# Learned estimates of DFT results for real and hypothetical materials (not first-principles results)

We ran ML-r2SCAN on NbAl3In4Co6 intermetallic (P2/c, monoclinic) and found that its E_coh per atom is 4.07 eV atom⁻¹. When sodium gallium selenide (NaGaSe2) (P21/c, monoclinic) is calculated with ML-r2SCAN+rVV10, the E_coh per atom is 3.36 eV atom⁻¹. When La3PdAg2In3 (P-62m) is calculated with ML-r2SCAN, the E_coh per atom is 3.81 eV atom⁻¹. We ran ML-r2SCAN on PtCuPd14 intermetallic (Amm2, orthorhombic) and found that its E_coh per atom is 4.21 eV atom⁻¹. We ran ML-r2SCAN on Ca2Ge2HgTe5 (I4/mmm, tetragonal) and found that its E_coh per atom is 3.11 eV atom⁻¹. We ran ML-r2SCAN on Ca4Y2Sn3Ir6 intermetallic (C2/m, monoclinic) and found that its E_coh per atom is 5.29 eV atom⁻¹. When AsF6OSb (P1, triclinic) is calculated with ML-r2SCAN+rVV10, the E_coh per atom is 3.77 eV atom⁻¹. When samarium hafnium tin phosphide (Sm5Hf3Sn3P7) (Pmm2, orthorhombic) is calculated with ML-r2SCAN, the E_coh per atom is 5.33 eV atom⁻¹. We ran ML-r2SCAN on YFe4Sn6 intermetallic (I-42m, tetragonal) and found that its E_coh per atom is 3.81 eV atom⁻¹. When ScPd4Au3 intermetallic (I4/mmm, tetragonal) is calculated with ML-r2SCAN, the E_coh per atom is 4.33 eV atom⁻¹. When Ti3Ga2CuGe2Pt (C2/m) is calculated with ML-r2SCAN, the E_coh per atom is 4.66 eV atom⁻¹. We ran ML-r2SCAN+rVV10 on CH3EuO7Mo (P41) and found that its E_coh per atom is 5.17 eV atom⁻¹. We ran ML-r2SCAN on La8Th3Fe15Os2 intermetallic (Amm2, orthorhombic) and found that its E_coh per atom is 4.86 eV atom⁻¹. We ran ML-r2SCAN on LiO6RaReSr (Pm-3m, cubic) and found that its E_coh per atom is 5.48 eV atom⁻¹. We ran ML-r2SCAN on AlCaGe2Sn2 (P-3m1, trigonal) and found that its E_coh per atom is 3.58 eV atom⁻¹. We ran ML-r2SCAN+rVV10 on GeNd7Zr3 (Cm, monoclinic) and found that its E_coh per atom is 4.87 eV atom⁻¹. We ran ML-r2SCAN on manganese molybdenum nitride (Mn24MoN7) (R-3m, rhombohedral) and found that its E_coh per atom is 3.94 eV atom⁻¹. When B4CeMg10S20Ti (C2/m, monoclinic) is calculated with ML-r2SCAN, the E_coh per atom is 4.37 eV atom⁻¹. We ran ML-r2SCAN on CuGeIn2O6 (P1, triclinic) and found that its E_coh per atom is 4.55 eV atom⁻¹. When CeZn8Fe4Co intermetallic (P4/mmm, tetragonal) is calculated with ML-r2SCAN, the E_coh per atom is 2.89 eV atom⁻¹. When Ca15ZnGa12Au2 (P1) is calculated with ML-r2SCAN, the E_coh per atom is 2.99 eV atom⁻¹. When CuS2Se3Y6 (C2/m, monoclinic) is calculated with ML-r2SCAN, the E_coh per atom is 5.36 eV atom⁻¹. We ran ML-r2SCAN on Gd4N3O (P4/mmm, tetragonal) and found that its E_coh per atom is 6.31 eV atom⁻¹. When Br3I3KSn2Tl (R3, rhombohedral) is calculated with ML-r2SCAN+rVV10, the E_coh per atom is 2.79 eV atom⁻¹.